Estimates, from a fitted model

Columns: ML-estimated band gap E_g [eV]; ML-estimated bulk modulus K [GPa]; ML-estimated volume per atom [Å³]; ML-estimated heat of formation [eV/atom]; ML-estimated thermal conductivity [W/(m K)]
cesium lead iodide CsPb2I5, 2.6 11 43 -0.89 0.31
potassium titanium tungsten oxide KTi1.84W0.16O6, 3.1 90 13.8 -2.68 2.3
Gd3Mg0.5SiS6.65O0.35, 2.9 74 21 -1.98 1.1
AgCl0.95Br0.05, 3.1 43 22 -0.65 0.67
P-42_1m Ge2Eu2ZnSe6O, 2.0 43 25 -1.32 1.0
rubidium platinum cobalt selenide RbPt1.6Co0.4Se3, 1.1 30 26 -0.65 1.1
lanthanum samarium selenide LaSmSe3, 1.5 67 27 -2.19 1.1
K2Hg6S7, 1.7 35 26 -0.51 0.63